Learned estimates of DFT results for possibly hypothetical materials.

BaSrSnTe3 (Pbcn) by ML-r2SCAN+rVV10 and PBEsol+U => electronic permittivity 8.9